These calculated values have been blurred a little, so none is exact

At the approximate hybrid DFT (HSE06) level, a vacancy–vacancy defect pair (VBe–VO) in wurtzite BeO shows a transition level above valence band (-1/-2) of 5.61 eV.
At the approximate hybrid DFT (HSE06) level, a C–Zn defect pair (CSi–ZnSi) in diamond cubic Si shows a binding energy (positive if they attract) (between neutral defects) of 0.73 eV.
According to approximate hybrid DFT (HSE06), a La–Si defect pair (LaAl–SiAl) in α-Al2O3 (R-3c) has a binding energy (positive if they attract) (La_Al(+1) + Si_Al(+1) → La_Al–Si_Al(+2)) of -0.18 eV.
According to approximate hybrid DFT (HSE06), a Ti–Y defect pair (TiZr–YZr) in monoclinic ZrO2 (P21/c) has a binding energy (positive if they attract) (Ti_Zr(0) + Y_Zr(0) → Ti_Zr–Y_Zr(0)) of 0.11 eV.
At the approximate hybrid DFT (HSE06) level, an Al–C defect pair (AlSi–CSi) in β-Si3N4 (remark: the host may rearrange around Al_Si–C_Si(+1)) shows a transition level above valence band (+1/0) of -0.17 eV.
At the approximate hybrid DFT (HSE06) level, a Ta–H defect pair (Ta_Hf–H_i) in monoclinic HfO2 shows a transition level below conduction band (+2/0) of 2.57 eV.
According to approximate hybrid DFT (HSE06), a Si–vacancy defect pair (SiGa–VO) in InGaZnO4 (P2/m) (an ordered alloy) has a binding energy (positive if they attract) (Fermi level at the conduction band's bottom) of 0.33 eV.
At the approximate hybrid DFT (HSE06) level, a N–H defect pair (N_O–H_i) in tetragonal rutile SnO2 shows a transition level above valence band (+2/+1) of 0.8 eV.
At the approximate hybrid DFT (HSE06) level, S on O's site in α-quartz SiO2 (P3221) (remark: at or just beyond a band edge in HSE06) shows a transition level above valence band (0/-1) of 8.27 eV.
At the approximate hybrid DFT (HSE06) level, a H–N defect pair (H_i–N_i) in alpha-GaN shows a transition level above valence band (+1/0) of 1.64 eV.
At the approximate hybrid DFT (HSE06) level, a N–Sn defect pair (NO–SnIn) in c-In2O3 (remark: N_O–Sn_In(+5) has rearranged away from the named sites; the host may rearrange around N_O–Sn_In(+5); N_O–Sn_In(+5) may not be converged) shows a binding energy (positive if they attract) (N_O(+4) + Sn_In(+1) → N_O–Sn_In(+5)) of -2.03 eV.
At the approximate hybrid DFT (HSE06) level, a Ca–N defect pair (CaGa–NO) in β-Ga2O3 shows a binding energy (positive if they attract) (Ca_Ga(-1) + N_O(-1) → Ca_Ga–N_O(-2)) of -1.29 eV.